Learned estimates of DFT results

Within ML-r²SCAN+rVV10, the neutral point defect V(P) in CuCa4P3 (No. 194) (in the phosphorus-rich limit) is found to have a unrelaxed formation energy of 3.67 eV.